Estimated by a model fitted to DFT

{"compound": "crystalline InGaZnO4, with Ga and Zn ordered in rows", "system": "Mg on the Zn site beside an Ag_Ga substitution", "method": "estimated HSE06", "Fermi-level-dependent binding energy at mid-gap [eV]": 0.05}
{"compound": "wurtzite AlN", "system": "first-neighbour pair formed by one Cr atom in an interstitial position and one Co atom in an interstitial position", "method": "ML-predicted HSE06", "remark": "shallow levels aren't counted", "0/-1 charge-state transition energy above the VBM [eV]": 5.1}
{"compound": "YOF", "system": "Ca on the Y site paired with a Y vacancy carrying total charge -4, rhombohedral", "method": "surrogate r2SCAN", "kinetic barrier to long-range diffusion [eV]": 2.86}
{"compound": "4H-SiC", "system": "F on Si's site next to Ge on Si's site", "method": "surrogate HSE06", "neutral binding energy [eV]": 0.31}
{"compound": "Si-I", "system": "interstitial H with a single Cu interstitial as its nearest neighbour", "method": "estimated HSE06", "stabilization energy of the pair in Cu_i(+1) + H_i(-1) → Cu_i–H_i(0) [eV]": 1.29}
{"compound": "alpha-GaN", "system": "Mo occupying one Ga site directly beside F substituting for N", "method": "estimated HSE06", "remark": "shallow levels aren't counted", "energy of the +2/+1 transition above the valence band top [eV]": 2.37}
{"compound": "TiO2", "space_group": "P42/mnm", "system": "+3 state of As in interstitial configuration, rutile", "method": "surrogate r2SCAN", "long-range migration barrier [eV]": 1.41}
{"compound": "α-Al2O3", "system": "In on Al's site next to interstitial F", "method": "estimated HSE06", "binding energy (positive if they attract) (In_Al(-2) + F_i(-1) → In_Al–F_i(-3)) [eV]": -0.1}
{"compound": "alpha-quartz GeO2", "space_group": "P3121", "system": "Si at an O site next to Sn replacing a Ge atom", "method": "ML-estimated HSE06", "binding energy in the neutral charge state [eV]": 0.56}
{"compound": "ZrSiO4", "space_group": "I41/amd", "system": "nearest-neighbor pair of a N_O substitution and a Ge_Si substitution", "method": "ML-estimated HSE06", "binding energy of the +4 complex [eV]": 0.57}
{"compound": "polar orthorhombic HfO2", "system": "calcium on the hafnium site next to an extra, interstitial lithium atom", "method": "ML-predicted HSE06", "binding energy of the pair in charge state -3 [eV]": 0.14}
{"compound": "bulk 2H-MoS2", "system": "S vacancy next to interstitial K", "method": "ML-estimated HSE06", "remark": "shallow levels aren't counted", "thermodynamic charge transition level (0/-1) from the valence band [eV]": 0.96}
{"compound": "zinc-blende ZnS", "system": "substitutional C on the Zn site in the first coordination shell of substitutional N on the S site", "method": "surrogate HSE06", "binding energy associated with C_Zn(+2) + N_S(-1) → C_Zn–N_S(+1) [eV]": 1.98}
{"compound": "bulk 2H-WS2", "system": "La interstitial with charge +3", "method": "ML-predicted HSE06", "energy barrier for diffusion (excluding formation) [eV]": 1.58}
{"compound": "Ge", "system": "vacancy-assisted Se on Ge sites (with V_Ge) in the -2 charge state, diamond-cubic", "method": "estimated r2SCAN", "kinetic barrier to long-range diffusion [eV]": 1.41}
{"compound": "α-quartz SiO2", "system": "O_Si substitutional defect as a nearest neighbour of Na occupying one Si site", "method": "ML-estimated HSE06", "remark": "shallow levels aren't counted", "ε(0/-1) − E_V [eV]": 2.32}
{"compound": "bulk hexagonal BN", "system": "interstitial Fe beside C substituting for B", "method": "ML-HSE06", "binding energy for E_F pinned at mid-gap [eV]": 0.01}
{"compound": "HfSiO4", "space_group": "I41/amd", "system": "Al_Si-P_Hf complex", "method": "estimated HSE06", "defect-pair binding energy for Al_Si(+1) + P_Hf(+1) → Al_Si–P_Hf(+2) [eV]": 0.56}
{"compound": "cubic Y2O3", "system": "Li_Y-Zr_Y pair", "method": "ML-HSE06", "pair binding energy for a Fermi level at mid-gap [eV]": 0.71}
{"compound": "HfZrO4", "space_group": "Pc", "system": "nearest-neighbor pair of gallium replacing a zirconium atom and a Ba_Zr substitution, an ordered alloy", "method": "surrogate HSE06", "pair binding energy (Ba_Zr(0) + Ga_Zr(-1) → Ba_Zr–Ga_Zr(-1)) [eV]": 1.26}
{"compound": "β-Si3N4", "space_group": "P63/m", "system": "C on N's site next to interstitial Cr", "method": "estimated HSE06", "neutral complex dissociation energy [eV]": 2.92}
{"compound": "monoclinic ZrO2", "space_group": "P21/c", "system": "K on Zr's site next to interstitial Cr", "method": "estimated HSE06", "remark": "shallow levels aren't counted", "transition level for 0/-1 relative to the VBM [eV]": 2.71}
{"compound": "C", "space_group": "Fd-3m", "system": "Pd_C substitution beside a Ge atom occupying a C site", "method": "ML-predicted HSE06", "remark": "shallow levels aren't counted", "transition level above valence band (+1/0) [eV]": 1.48}
{"compound": "bixbyite In2O3", "system": "C_O-Cl_O pair", "method": "ML-HSE06", "binding energy in the neutral charge state [eV]": 0.11}
{"compound": "zinc-blende GaAs", "system": "Y_Ga-Mn_i complex", "method": "surrogate HSE06", "binding energy (attraction positive) for Y_Ga(0) + Mn_i(+1) → Y_Ga–Mn_i(+1) [eV]": 0.25}
{"compound": "Ru", "space_group": "P63/mmc", "system": "O migration by the vacancy mechanism, hcp, on Ru's site, paired with a vacancy of Ru", "method": "ML-estimated r2SCAN", "kinetic barrier to long-range diffusion [eV]": 1.65}
{"compound": "garnet Y3Al5O12", "system": "Ga interstitial, q = +1", "method": "ML-estimated HSE06", "migration barrier [eV]": 0.63}
{"compound": "zinc-blende InP", "system": "complex of an arsenic atom occupying an indium site and an iron atom at an interstitial site", "method": "ML-HSE06", "energy lowering upon pairing, As_In(0) + Fe_i(0) → As_In–Fe_i(0) [eV]": 0.58}
{"compound": "CuAu-I ordered InGaAs2", "space_group": "P-4m2", "system": "Cd on Ga's site next to Zn on In's site, an ordered alloy", "method": "ML-HSE06", "fixed-charge binding energy (q = -1) [eV]": -0.03}
{"compound": "β-Ga2O3", "system": "Hf on Ga's site next to Si on O's site", "method": "ML-estimated HSE06", "equilibrium binding energy at mid-gap [eV]": -1.14}
{"compound": "fluorite CaF2", "system": "Te on the F site beside O substituting for F", "method": "ML-HSE06", "binding energy (positive if they attract) (O_F(+1) + Te_F(+5) → O_F–Te_F(+6)) [eV]": 0.7}
{"compound": "zinc-blende GaP", "system": "Na_Ga-V_P pair", "method": "surrogate HSE06", "binding energy with pair and constituents neutral [eV]": 3.12}